{"compound": "MoRh4Ir", "space_group": "Cmmm", "system": "(151) surface", "method": "ML-RPBE", "E_vac − E_F [eV]": 4.7}
{"compound": "Ag3Ba2Fe3In4", "space_group": "P4/nmm, tetragonal", "system": "(100) surface", "method": "ML-DFT (r2SCAN)", "E_vac − E_F [eV]": 3.5}
{"compound": "Ga4MgZn", "space_group": "P-1, triclinic", "system": "(1-11) surface", "method": "ML-DFT (r2SCAN)", "E_vac − E_F [eV]": 4.1}
{"compound": "Mg2RhY", "space_group": "C2, monoclinic", "system": "(11-2) surface", "method": "ML-DFT (r2SCAN)", "E_vac − E_F [eV]": 3.5}